Estimated by a model fitted to DFT

- zinc-blende InP (space group F-43m), nearest-neighbor pair of Ta on the In site and As replacing an In atom: ML-estimated HSE06 binding energy with the Fermi level at the valence band's top -1.03 eV